Machine-learning estimates, not calculations

a film of LiH(100) (Fm3̄m) on IrP₃(100) (Im3̄) was studied in ML-r2SCAN+rVV10, where its interface separation energy equals 0.47 J/m2.
Within ML-r2SCAN+rVV10, I4/mmm NbPd3(112) on Fm-3m Au(100) is found to have an interface separation energy of 3.14 J/m2.
a film of FeNi(101) (P4/mmm) on Co(110) (Fm3̄m) was studied in ML-r2SCAN+rVV10, where its interface separation energy equals 4.51 J/m2.
a film of PrCd(100) (Pm3̄m) on Ti₃AlN(100) (Pm3̄m) was studied in ML-r2SCAN+rVV10, where its interface separation energy equals 2.25 J/m2.
Within ML-r2SCAN+rVV10, a film of TaN(101̄0) (P6̄m2) on YSi₂(112̄0) (P6/mmm) is found to have an interface separation energy of 1.47 J/m2.
I4/mmm VNi3(001) on Pnnm FeP2(101) was studied in ML-r2SCAN+rVV10 (remark: this method failed a lab check: work of separation), where its interface separation energy equals 4.8 J/m2.
Within ML-r2SCAN+rVV10, a film of LaRh(001) (Cmcm) on Ba₃As₂O₈(011̄2) (R3̄m) (remark: this method failed a lab check: work of separation) is found to have an interface separation energy of 1.3 J/m2.
Within ML-r2SCAN+rVV10, a film of V₃Ge(100) (Pm3̄n) on TiAl₃(101) (I4/mmm) is found to have an interface separation energy of 3.84 J/m2.
Within ML-r2SCAN+rVV10, I41/amd Mo2N(001) on P4/mmm K2PdCl4(001) (remark: this method failed a lab check: work of separation) is found to have an interface separation energy of 1.3 J/m2.
Within ML-r2SCAN+rVV10, a film of LaNi₂(100) (Fd3̄m) on TiAl₃(001) (I4/mmm) is found to have an interface separation energy of 3.62 J/m2.
Within ML-r2SCAN+rVV10, P6222 NbGe2(10-10) on C2/c BiVO4(010) (remark: this method failed a lab check: work of separation) is found to have an interface separation energy of 1.55 J/m2.
a film of Pd(100) (Fm3̄m) on LiAlGe(110) (F4̄3m) was studied in ML-r2SCAN+rVV10 (remark: this method failed a lab check: work of separation), where its interface separation energy equals 3.62 J/m2.
Within ML-r2SCAN+rVV10, Fd-3m C(100) on P42/m PdS(001) is found to have an interface separation energy of 2.09 J/m2.
Within ML-r2SCAN+rVV10, a film of LaMg(110) (Pm3̄m) on Hf(0001) (P6₃/mmc) is found to have an interface separation energy of 2.51 J/m2.
Within ML-r2SCAN+rVV10, Cmcm ScGe(001) on Cmcm TiSi2(010) is found to have an interface separation energy of 2.37 J/m2.
a film of Zr₂InN(0001) (P6₃/mmc) on Ni₃N(101̄1) (P6₃22) was studied in ML-r2SCAN+rVV10, where its interface separation energy equals 4.85 J/m2.